According to ML-r2SCAN meta-GGA, orthorhombic Sc₅Nb₆Zr [No. 65] has an estimated E_gap of 0.0 eV.

At the ML model of a dielectric-dependent hybrid with spin–orbit coupling level, the interface of Sr₀.₅Pb₀.₅Zr₀.₅Hf₀.₅O₃ with BaTiO₃, (001) orientation, at the in-plane lattice constant of PbSnO₃ (remark: this method failed a lab check) shows a conduction band offset (BaTiO₃ relative to Sr₀.₅Pb₀.₅Zr₀.₅Hf₀.₅O₃) of -1.6 eV.

At the ML-r2SCAN with hybrid band edges level, MgO₀.₆₁N₀.₂₆/GaN (remark: a learned potential made the glass; this method failed a lab check) shows a conduction band offset (CBO, Mg₁O₀.₆₁N₀.₂₆ relative to GaN) of 0.0 eV.

At the ML-r2SCAN meta-GGA level, a (110)-oriented monoclinic ordered Mg₀.₄₃₇₅Hg₀.₅Zn₀.₀₆₂₅O surface [No. 12] (from the bulk band edges) shows an E_vac − E_VBM of 5.8 eV.

According to ML-r2SCAN meta-GGA, BaSi on ZnO(0001) has an interface energy of -2.2 J/m2.

At the ML-r2SCAN meta-GGA level, Pd4Si [P4/nmm] shows an incompressibility of 179 GPa.

At the ML-HSE06 hybrid DFT level, orthorhombic LiMgBO₃ [No. 61] shows an estimated E_gap of 6.9 eV.

At the ML-r2SCAN meta-GGA level, glassy Al–Hf–La–O–N (16.3 at.% Al, 14.2 at.% Hf, 12.4 at.% La, 28.6 at.% O and 28.6 at.% N) (remark: a learned potential made the glass) shows a static dielectric constant of 20.

According to ML-r2SCAN meta-GGA, orthorhombic TmVN₂ [No. 62] has a ΔE_f of -1.7 eV per atom.

According to ML-r2SCAN+rVV10, RhOCl (2L) (remark: this method failed a lab check) has a work of separation W_sep of 0.26 J/m2.

According to ML-HSE06 hybrid DFT, a (101̄0)-oriented trigonal GaTiSbO₆ surface [No. 163] (from the bulk band edges) has an E_vac − E_VBM of 8.3 eV.

According to ML-r2SCAN meta-GGA, non-crystalline CoPC (atomic ratio Co:P:C = 61:11:28) (remark: a learned potential made the glass) has a material density of 7.4 g/cc.

At the ML-r2SCAN with HSE06's shift level, amorphous Ta$_{7}$Sb$_{2}$Te$_{91}$ (at.%) (remark: a learned potential made the glass; this method failed a lab check) shows an estimated Tauc gap of 0.6 eV.

According to ML-r2SCAN meta-GGA, RbAuF4 [I4/mcm] (at 300 K) has a lattice thermal conductivity κ_l in the absence of isotopic disorder of 0.9 W m-1 K-1.

According to ML-r2SCAN+U, tetragonal Ni₂InAlO₅ [No. 118] has a hole effective mass of 3 mₑ.

At the ML-r2SCAN meta-GGA level, crystalline Hf3W on amorphous Al2O3 (remark: a learned potential made the glass) shows an unrelaxed work of separation of 4.1 J/m2.

At the ML-r2SCAN meta-GGA level, V3RhN [P21/c] shows a shear modulus of 107 GPa.

At the ML-HSE06 hybrid DFT level, a (210)-oriented cubic Mg₂Ge₃O₈ surface [No. 212] (from the bulk band edges) shows an E_vac − E_VBM of 8.7 eV.

According to an ML model of a dielectric-dependent hybrid with spin–orbit coupling, the interface of BiInO₃ with NaNbO₃, (001) orientation, at the in-plane lattice constant of KTaO₃ (remark: this method failed a lab check) has a valence band offset (BiInO₃ relative to NaNbO₃) of 0.7 eV.

At the ML-r2SCAN with HSE06 band edges level, Li on Zn's site in Zn4SeS3 [P-43m] (in the growth that favours it most) (remark: further charges may be stable) shows an energy of defect formation with the Fermi level at the gap centre of -0.1 eV.

According to ML-r2SCAN+rVV10, amorphous Si77N11B6H6 at 2.507 g/cm³ (remark: a learned potential made the glass) has a Young's modulus of 129 GPa.

According to ML-r2SCAN meta-GGA, orthorhombic MgHg₂Se₃ [No. 44] has a hole effective mass of 0.7 mₑ.

According to ML-r2SCAN+rVV10, tetragonal Na₄Rh₂Ti₄H [No. 128] has a ΔE_f of -0.2 eV per atom.

According to ML-r2SCAN+U+rVV10, trigonal SrNiCoF₆ [No. 163] (remark: without LO-TO splitting) has a highest optical phonon frequency at Γ of 481 cm-1.

According to ML-r2SCAN meta-GGA, ScRh on O-terminated diamond (111) has an interface energy of -6.1 J/m2.

At the ML model of a learned potential level, glassy Al–Si–Ti–O (18.2 at.% Al, 14.2 at.% Si, 4 at.% Ti and 63.6 at.% O) shows a mass density ρ_m of 2.6 g/cc.

At the ML-r2SCAN+rVV10 level, monoclinic K₃Na₂InBr₆ [No. 12] shows an average electron effective mass of 0.7 mₑ.

According to ML-r2SCAN meta-GGA, monoclinic Ba₉Pd₉S₂O [No. 12] has a plasma frequency of 1.4 eV.

According to ML-r2SCAN meta-GGA, monoclinic RbLuBeF₆ [No. 11] has an average electron effective mass of 0.6 mₑ.

At the ML-r2SCAN+rVV10 level, amorphous Si64Nb36 oxynitride with 34% N (remark: a learned potential made the glass) shows a formation energy E_f of -2.2 eV per atom.

According to ML-r2SCAN meta-GGA, orthorhombic LaSc₃Ni₁₀Ge₈ [No. 62] has an estimated E_gap of 0.0 eV.

At the ML-r2SCAN meta-GGA level, monoclinic Li₃Sc(BO₃)₂ [No. 14] shows a low-frequency dielectric constant of 9.